## Ba5P4 [#62]
ML-r2SCAN+rVV10 results
enthalpy of formation: -1.3 eV/atom

## Ba3Ca6As2P3N [#15]
ML-r2SCAN+rVV10 results
enthalpy of formation: -1.3 eV/atom

## Sc2AlSb3O12 [P-1]
ML-r2SCAN+rVV10 results
enthalpy of formation: -2.5 eV/atom

## BaSr2La2CrSe6 [#166]
ML-r2SCAN+rVV10 results
enthalpy of formation: -2.1 eV/atom

## YMnSi2 [Cmcm]
ML-r2SCAN results
enthalpy of formation: -0.6 eV/atom

## Cs2TlBS3 [P21/m]
ML-r2SCAN+rVV10 results
enthalpy of formation: -1.0 eV/atom

## Lu2ScTcC4 [#71]
ML-r2SCAN results
enthalpy of formation: -0.5 eV/atom

## Cu3B6O12·H2O [#43]
ML-r2SCAN+U results
enthalpy of formation: -2.0 eV/atom